# Properties predicted by machine learning for materials that may not exist (not calculations)

| compound | method | remark | electron barrier [eV] |
|---|---|---|---|
| AlGaAs$_2$(001)/Zr$_3$Ir interface | ML-r²SCAN with HSE06 band edges | this method failed a lab check | 0.70 |
| germanium(001)/Ni$_3$Sb interface | ML-r²SCAN with HSE06 band edges | this method failed a lab check | 0.61 |
| aluminum nitride (10-10)/YRh interface | ML-r²SCAN with HSE06 band edges | this method failed a lab check | 2.58 |
| MgGa2 on 3C-SiC(001) | ML-r²SCAN with HSE06 band edges | this method failed a lab check | 0.38 |